Surrogate-model predictions for materials that may not exist.

Crystal, Space group, Case, Functional, Remark, Result
TiAl(101) on SrO-ended SrTiO3(001) (cubic perovskite structure), -, -, ML-r2SCAN+rVV10 with HSE06 band edges, -, n-type Schottky barrier height 0.0 eV
Ca2Pd6As3, #189, (10-11)-oriented surface, ML-DFT-LDA, -, workfunction 4.0 eV
Ni5Pt6In, #10, (001)-oriented surface, ML-r2SCAN meta-GGA, -, workfunction 4.6 eV
amorphous Al0.7Tm0.3O1.5 on monolayer WS2, -, -, ML-r2SCAN with hybrid band edges, a learned potential made the glass; this method failed a lab check; 4f levels left out, conduction-band offset ΔEc (Al0.7Tm0.3O1.5 minus WS2) 2.2 eV
Sr2Re2Ni4As2N3, Cmcm, -, ML-r2SCAN meta-GGA, -, compression modulus 143 GPa
Li2ZnO4·2H2O, #19, -, ML-r2SCAN meta-GGA, -, shear modulus 18 GPa
SrMgCdP2, #14, -, ML-r2SCAN+rVV10, without LO-TO splitting, maximum zone-center phonon frequency (no LO-TO splitting) 331 1/cm
Ag2TbYTe4, P-1, -, ML-r2SCAN+rVV10, 4f levels left out, predicted bandgap energy 1.1 eV